Surrogate-model predictions

surrogate r²SCAN+rVV10 run on V3Sb(110) (Pm-3n) on a Co2AlSi2(0001) (P-3m1) substrate finished: ideal work of separation (W_sep) = 4.94 J m⁻²